Neural-network predictions for known or invented materials (not simulated directly):

At the ML-HSE06 level, a (01$\bar{1}$2)-oriented TmRbTe$_{2}$ surface (R$\bar{3}$m) (from the bulk band edges) (remark: 4f levels left out) shows an ionization potential (IP) of 4.69 eV.
According to ML-r2SCAN+U, Zr$_{4}$O$_{11}$ (Cc) has an effective hole mass of 6.0 mₑ.
According to ML-HSE06, Cs2Li3GaS4 (Ibam) has an estimated band gap of 4.28 eV.
At the ML-r²SCAN level, an IrN electrode on amorphous HfO$_{2}$ (remark: a learned potential made the glass; this method failed a lab check) shows an effective metal work function of 4.52 eV.
At the ML-r²SCAN level, B in Ru at 550 K shows a ΔG$_{seg}$ at grain boundaries of -1.67 eV.
At the ML-PBEsol level, Re2TcHf (Fm-3m) shows a modulus of elasticity in shear of 119 GPa.
According to ML-r²SCAN, MnAg$_{4}$Se$_{4}$ (R$\bar{3}$m) has a formation energy from the elements of -0.23 eV atom⁻¹.
At the ML-r²SCAN level, SnClF (P2$_{1}$2$_{1}$2$_{1}$) shows a modulus of elasticity in shear of 7.2 GPa.
According to ML-r2SCAN with HSE06's shift, melt-quenched amorphous B$_{0.94}$Al$_{0.06}$O$_{0.913}$N$_{0.391}$ (remark: a learned potential made the glass; this method failed a lab check) has an estimated Tauc bandgap E$_{g}$ of 5.52 eV.
According to ML-r2SCAN+rVV10, AlGaN$_{2}$(010) [Pmc2$_{1}$] [wurtzite (10-10)] on RbYS$_{2}$(10$\bar{1}$1) [R$\bar{3}$m] (remark: this method failed a lab check) has an interfacial work of separation of 0.70 J/m2.
According to ML-vdW-DF3-opt2, SnPb$_{5}$Te$_{5}$ (C2/m) has a formation energy from the elements of -0.26 eV atom⁻¹.
At the ML-r2SCAN+rVV10 with HSE06 band edges level, Mg on Y's site in YSbSe3 (R3m) (remark: further charges may be stable) shows a transition level ε(0/-1) measured from the VBM of 0.00 eV.
According to ML-r2SCAN with HSE06 band edges, the ErSi–β-Ga$_{2}$O$_{3}$($\bar{2}$01) interface (remark: this method failed a lab check; 4f levels left out) has a Schottky barrier to the conduction band of -0.26 eV.
At the ML-r²SCAN level, a (130)-oriented Al$_{2}$MgSiAs$_{4}$ surface (Cmcm) shows a surface energy γ of 0.63 J/m2.
At the ML-r²SCAN level, the (10-17) surface of Ni6IrAl6Si2 (R-3m) shows an energy of sulfur adsorption with the regularized-restored SCAN (r²SCAN) functional of -1.67 eV.
According to ML-r²SCAN, Pd$_{4}$Sc$_{3}$ (R$\bar{3}$) has an intraband plasma frequency of 3.28 eV.
According to ML-r2SCAN+rVV10, Er$_{2}$MgSe$_{4}$ (Pnma) has an effective hole mass of 0.79 mₑ.
At the ML-r2SCAN with HSE06 band edges level, the IrO$_{2}$–6H-SiC(0001) interface (remark: this method failed a lab check) shows a Schottky barrier to the conduction band of 1.70 eV.
According to ML-HSE06, the Ge$_{Bi}$ defect in Bi$_{3}$LaSe$_{6}$ (P2$_{1}$/m) (remark: further charges may be stable) has a transition level ε(0/-1) measured from the VBM of 0.44 eV.
At the ML-r²SCAN level, CaGe$_{3}$O$_{7}$ (Cmcm) shows a formation energy from the elements of -2.12 eV atom⁻¹.
At the ML-r²SCAN level, Pt$_{2}$RbS$_{3}$ (R$\bar{3}$m) shows a bulk modulus B of 34.9 GPa.
At the ML-r²SCAN level, Ag5Zn2F12 (C2/m) shows an estimated band gap of 0.35 eV.
At the ML-r2SCAN+rVV10 level, a neutral P vacancy in Ga4AsP3 (Amm2) (P-rich) shows a ΔE$_{f}$ of 3.91 eV.
At the ML-r²SCAN level, a neutral Bi vacancy in Zr2CBi2 (R-3m) (Bi-rich) shows a ΔE$_{f}$ of 1.02 eV.